Calculated results with some random noise added

Migration of the Sb interstitial in CaF2 [Fm-3m, No. 225] (fluorite-type, singly negative) was studied in approximate r2SCAN (remark: The lowest form's or the saddle's largest moves, in the smaller cell and then in HSE06, add up to over 0.8 Å, so HSE06's value is less sure), where its three-dimensional migration energy equals 1.19 eV.
Ag migration by the interstitial mechanism in HfO2 [P21/c] (monoclinic, charge +2, unpaired electrons: 1) was studied in approximate r2SCAN, where its ΔEm for migration in the (1 0 0) plane equals 3.12 eV.